Estimated by a model fitted to DFT

4H-SiC (P63mc), Mg on Si's site next to interstitial K
functional: estimated hybrid DFT (HSE06)
binding energy (> 0 is attractive) for Mg_Si^1- + K_i^1+ ⇌ (Mg_Si-K_i)^0: 1 eV

ZrSiO4 (I41/amd), La on Zr's site next to a vacancy of Si
functional: estimated hybrid DFT (HSE06)
binding energy (> 0 is attractive) for Fermi level in the middle of the gap: -0.33 eV

bixbyite In2O3 (Ia-3), F_i–Cr_i
functional: ML-hybrid DFT (HSE06)
binding energy (> 0 is attractive) for Cr_i^2+ + F_i^1- ⇌ (Cr_i-F_i)^1+: 1.02 eV

wurtzite AlN, Nb_Al–Hf_Al
functional: ML-predicted hybrid DFT (HSE06)
remark: shallow levels aren't counted
transition level ε(0/1-) measured down from the CBM: 0.69 eV

B1 MgO, Ti_Mg–As_O
functional: estimated hybrid DFT (HSE06)
binding energy (> 0 is attractive) for As_O^1+ + Ti_Mg^2+ ⇌ (As_O-Ti_Mg)^3+: -0.23 eV

wurtzite BeO (P6_3mc), Cu_i–F_O
functional: surrogate hybrid DFT (HSE06)
remark: shallow levels aren't counted
transition level ε(3+/2+) measured from the VBM: 2.1 eV

rhombohedral LiTaO3 (R3c), Zr interstitial migration, q = +4
functional: ML-predicted DFT (r2SCAN)
migration barrier: 2.54 eV

rutile GeO2 (P4_2/mnm), Pd interstitial migration, q = +2
functional: surrogate DFT (r2SCAN)
migration barrier: 0.92 eV

zincblende GaAs (F-43m), Y_Ga–Ag_Ga
functional: ML-hybrid DFT (HSE06)
binding energy (> 0 is attractive) for Ag_Ga^1- + Y_Ga^0 ⇌ (Ag_Ga-Y_Ga)^1-: 0.05 eV

α-quartz SiO2, Zr_Si–Be_Si
functional: ML-predicted hybrid DFT (HSE06)
binding energy (> 0 is attractive) for Be_Si^0 + Zr_Si^0 ⇌ (Be_Si-Zr_Si)^0: 1.2 eV

alpha-SnO, Ti_Sn–Ge_Sn
functional: ML-hybrid DFT (HSE06)
binding energy (> 0 is attractive) for neutral defects: -0.05 eV

m-HfO2, Na_i–Br_O
functional: estimated hybrid DFT (HSE06)
binding energy (> 0 is attractive) for Br_O^1+ + Na_i^1+ ⇌ (Br_O-Na_i)^2+: -0.02 eV